compound  method  remark  result
Te₂SO₇(010)/VFeSb(100) heterojunction  ML-r2SCAN+rVV10 with HSE06 band edges  -  CBO (Te₂SO₇ − VFeSb) -0.06 eV
KBr(100)/cubic ZnS(100) heterojunction  ML-r2SCAN+rVV10 with HSE06 band edges  -  CBO (KBr − ZnS) 0.60 eV
YPO₄(100)/TiS₃(101̄) heterojunction  ML-r2SCAN+rVV10 with HSE06 band edges  -  CBO (YPO₄ − TiS₃) 3.84 eV
Mg₂Sn(110)/Nb₂O₅(100) heterojunction  ML-r2SCAN+rVV10 with HSE06 band edges  -  CBO (Mg₂Sn − Nb₂O₅) 0.06 eV
SnSe(111) [Cmcm]/In₂O₃(110) heterojunction  ML-r2SCAN+rVV10 with HSE06 band edges  -  CBO (SnSe − In₂O₃) 0.76 eV
IrSb₃(110)/Bi₄Ge₃O₁₂(110) heterojunction  ML-r2SCAN+rVV10 with HSE06 band edges  -  CBO (IrSb₃ − Bi₄Ge₃O₁₂) -1.24 eV
ZnGa₂O₄(110)/Rb₂Se(110) heterojunction, fit 2  ML-r2SCAN+rVV10 with HSE06 band edges  -  CBO (ZnGa₂O₄ − Rb₂Se) -0.49 eV
Fm-3m BaS(100) on Pa-3 SrN2O6(100)  ML-r2SCAN+rVV10 with HSE06 band edges  -  CBO (BaS − SrN₂O₆) 1.42 eV
P42/mnm SnO2(100) on F-43m ScPdSb(110)  ML-r2SCAN+rVV10 with HSE06 band edges  -  CBO (SnO₂ − ScPdSb) -1.00 eV
Cu₂ZnSnSe₄(100)/InPS₄(100) heterojunction, fit 2  ML-r2SCAN+rVV10 with HSE06 band edges  -  CBO (Cu₂ZnSnSe₄ − InPS₄) -1.29 eV
SrTiO₃(110)/Cu₂S(101) heterojunction  ML-r2SCAN+rVV10 with HSE06 band edges  -  CBO (SrTiO₃ − Cu₂S) -0.21 eV
InGaAs₂(001) [zincblende (100)]/MgWO₄(110) heterojunction  ML-r2SCAN+rVV10 with HSE06 band edges  -  CBO (InGaAs₂ − MgWO₄) 0.12 eV
CaO₂(001)/HfS₂(0001) heterojunction  ML-r2SCAN+rVV10 with HSE06 band edges  -  CBO (CaO₂ − HfS₂) 3.53 eV
NdPO₄(001)/CuZrS₂(112̄0) [P3m1] heterojunction  ML-r2SCAN+rVV10 with HSE06 band edges  4f levels left out  CBO (NdPO₄ − CuZrS₂) 2.21 eV
F-43m AlP(110) on R-3 ZnPtF6(01-12)  ML-r2SCAN+rVV10 with HSE06 band edges  -  CBO (AlP − ZnPtF₆) 0.06 eV
P-3m1 CaZn2P2(10-11) on P-4m2 AlInP2(100) [zincblende (110)]  ML-r2SCAN+rVV10 with HSE06 band edges  -  CBO (CaZn₂P₂ − AlInP₂) 0.01 eV